Surrogate-model predictions for materials that may not exist

ML-r²SCAN gives amorphous Si54Al46 oxide (remark: a learned potential made the glass) an estimated band gap including tail states of 4.6 eV. ML-r²SCAN+U gives TlZr2Cl6 [P-31m] an electron effective mass of 7 m_0. ML-HSE06 gives a Ta_{i} center in Ta2Cd3Se2S6 [P2_1/c] (remark: further charges may be stable) a trap level Et − Ev (+1/0) of 1.5 eV. ML-HSE06 predicts that Y8NTe4S3 [R-3m] has an estimated band-gap energy of 0.0 eV. ML-r²SCAN+rVV10 with HSE06 band edges gives Pnma SrGd2O4(001) on Pnma CaSc2O4(100) (remark: 4f levels left out) a valence band step from CaSc2O4 to SrGd2O4 of 0.0 eV. ML-r²SCAN predicts that Sc5Ti5Si6 [R-3m] has an E_f of -0.7 eV/atom. ML-HSE06+SOC predicts that In0.625Ga0.375As/AlSb on InAs(001) (remark: this method failed a lab check) has a valence band step from AlSb to In0.625Ga0.375As of -0.1 eV. ML-RPBE gives a Na3In7O12(001) slab [C2/m] an O adsorption energy (RPBE) of 3.1 eV. ML-r²SCAN gives BaCa6Ni [R-3m] an elastic shear modulus of 9 GPa. ML-r²SCAN+rVV10 with HSE06 band edges gives the As(01-12)/1L-Bi2Te3 contact (remark: this method failed a lab check) an n-type barrier height of -0.5 eV. ML-r²SCAN predicts that a Sc3Pt4Zn4(001) slab [Immm] has a surface energy of 1.3 J/m². ML-r²SCAN+rVV10 gives a Tb3Bi2S(010) slab [Immm] an electron work function of 3.3 eV. ML-r²SCAN predicts that Zr2Sc5Zn3Ge6Pd8 [Pm] has a Drude plasma energy ħΩ_p of 2.6 eV. ML-HSE06 predicts that C7H8BBrO2 [P2_12_12_1] has an estimated band-gap energy of 4.8 eV. ML-r²SCAN+rVV10 predicts that SrGeSe2 [P2_1/c] has a r2SCAN-BTE orientationally averaged lattice thermal conductivity at 300 K in the isotopically pure limit of 2.0 W/(m K). ML-r²SCAN predicts that RuBa [P2_13] (remark: without LO-TO splitting) has a highest Γ-point phonon frequency of 222 1/cm. ML-r²SCAN+rVV10 with HSE06 band edges predicts that Mo2C(010) (Pbcn)/BiNbO4(010) (Pnna) (remark: this method failed a lab check) has an n-type barrier height of 0.9 eV. ML-r²SCAN+D3 gives Se0.38Sb0.36As0.26 glass (remark: a learned potential made the glass) an energy of formation of 0.0 eV/atom. ML-r²SCAN gives Ru at infinite dilution in Al [I4/mmm] a solution energy relative to the elemental solute of -1.8 eV. ML-r²SCAN gives aluminum tantalum oxynitride glass (Al0.62Ta0.38O1.298N0.388) (remark: a learned potential made the glass) an estimated band gap including tail states of 2.9 eV. ML-r²SCAN with HSE06 band edges predicts that CoAl on CdS(10-10) (remark: this method failed a lab check) has an n-type barrier height of 0.2 eV. ML-DD-RSH-CAM predicts that a H_{i} center in SnSeS [P3m1] (remark: further charges may be stable) has a trap level Et − Ev (+1/0) of 1.8 eV. ML-HSE06 predicts that SrZnH(BO3) [P-6] has an estimated band-gap energy of 5.0 eV. an ML model of the study of adsorption in HSE06+D4 (starting from r²SCAN's structures) gives a Sr2Ce3O8(100) slab [C2/m] a ΔE_F* (HSE06+D4) of 1.2 eV.